Cs2CrS4 [Pnma]
functional: ML-r2SCAN+rVV10
rigidity modulus: 9.1 GPa

(231)-oriented Na2Y2Cu(BO3)3 surface [No. 46]
functional: ML-r²SCAN
specific surface energy: 0.92 J/m^2

Cs8Li5Cu3N8 [Pm]
functional: ML-HSE06+D3
predicted E_gap: 1.03 eV

rhombohedral NdAlO3 (10-14)/L21 Co2MnAl (100)
functional: ML-r2SCAN+rVV10
remark: this method failed a lab check
separation work: 2.05 J/m^2

CaNb2O6 [Pbcn]
functional: ML-r²SCAN
rigidity modulus: 55 GPa

(14-50)-oriented Ca7Y2Zn2Ge6 surface [No. 148]
functional: ML-r²SCAN
workfunction: 3.18 eV

KZnGa3P4 [No. 156]
functional: ML-r²SCAN
static relative permittivity: 12.0

Mg2MnPd5 [No. 55]
functional: ML-r²SCAN
ΔEf: -0.58 eV per atom

AgCu2TaS4 [No. 111]
functional: ML-r2SCANh
remark: without LO-TO splitting
top zone-centre optical mode: 414 cm^-1

ClAl3O4 [No. 8], point defect H_i
functional: an ML model of the study of a defect (r2SCAN, against HSE06's band edges)
remark: further charges may be stable
defect formation energy at mid-gap under the most favorable growth conditions: 1.24 eV

B2 ErMg (110)/orthorhombic RbO (001) stack
functional: ML-r2SCAN+rVV10 with HSE06 band edges
remark: this method failed a lab check; 4f levels left out
Schottky barrier Φn: 2.70 eV

MgZn3TeS3 [R3m]
functional: ML-r²SCAN
predicted E_gap: 1.54 eV

(0001)-oriented Zr2NbFe8In surface [No. 160]
functional: ML-RPBE
adsorption energy of atomic oxygen at the GGA-RPBE level: -1.38 eV

Y3SiTe2 [No. 71]
functional: ML-r²SCAN
bulk elastic modulus: 65 GPa

amorphous SiO2–HfO2 dielectric stack whose Ca–Zr–O interlayer contains 3.6×10¹⁴ cations per square centimetre (50% Ca and 50% Zr)
functional: ML-r²SCAN
remark: a learned potential made the glass; this method failed a lab check; the HfO2 is largely crystalline
gate threshold voltage shift: -0.494 V

Sr0.5Pb0.5ZrO3/K0.5Ag0.5NbO3 on SrTiO3(001)
functional: an ML model of a dielectric-dependent hybrid + spin-orbit coupling
remark: this method failed a lab check
conduction-band edge of the second layer above that of the first layer: -2.04 eV

Ge0.68Ta0.32O2.16 glass
functional: ML-HSE06
remark: a learned potential made the glass
predicted bandgap with tail states: 4.87 eV

Mg5Ni3Ta4O18 [No. 143], calculated at 300 K
functional: ML-r2SCAN+U
lattice thermal conductivity κ_pure of isotopically pure material: 5.8 W/(m·K)

ZnSe/InAlP (In content 18.75%) heterostructure, (001) orientation, at the in-plane lattice constant of GaAs
functional: ML-HSE06 + spin-orbit coupling
remark: this method failed a lab check
conduction-band edge of the second layer above that of the first layer: -0.14 eV

BaHoCd3Au3I5F15 [Cc]
functional: ML-r²SCAN
remark: 4f levels left out
predicted E_gap: 0.99 eV

amorphous SiO2/HfO2 with an oxide layer of 75% Sr and 25% Ta
functional: ML-r²SCAN
remark: a learned potential made the glass; this method failed a lab check; the HfO2 is largely crystalline
gate threshold voltage shift: -0.932 V

Ni (111) deposited on MgGa2O4 (001) (spinel type)
functional: ML-r2SCAN+rVV10 with HSE06 band edges
Schottky barrier Φn: 1.68 eV

Zn0.5Sn0.35Ga0.15O1.425 glass
functional: ML-r2SCAN+rVV10
remark: a learned potential made the glass
ΔEf: -1.71 eV per atom

(110)-oriented V5Te4 surface [No. 87]
functional: ML-r²SCAN
OH adsorption energy (r2SCAN): -0.51 eV

stack with a mixed oxide of lithium (75%) and barium (25%) between amorphous SiO2 and amorphous HfO2
functional: ML-r²SCAN
remark: a learned potential made the glass; this method failed a lab check; the HfO2 is largely crystalline
gate threshold voltage shift: -1.066 V

(10-13)-oriented BaMgP surface [No. 194]
functional: ML-r²SCAN
workfunction: 2.39 eV

(20-1)-oriented HfIr surface [No. 11]
functional: ML-r²SCAN
workfunction: 4.10 eV

BeSbAs [No. 92], point defect As_Be, at the allowed chemical potentials that minimize its formation energy
functional: ML-r2SCAN with HSE06 band edges
remark: further charges may be stable
E_form (EF at midgap): 2.12 eV

Nb3AsO10 [No. 1]
functional: ML-r²SCAN
bulk elastic modulus: 133 GPa

Si5O(PO4)6 [No. 148], point defect Al_Si, at the allowed chemical potentials that minimize its formation energy
functional: ML-r2SCAN with HSE06 band edges
remark: further charges may be stable
E_form (EF at midgap): -0.61 eV

AlOs/a-ZrO2
functional: ML-r²SCAN
remark: a learned potential made the glass
unrelaxed work of separation: 2.73 J/m^2

Co [No. 194], dilute-limit Al incorporation
functional: ML-r²SCAN
solution enthalpy referenced to the pure solute element: -0.83 eV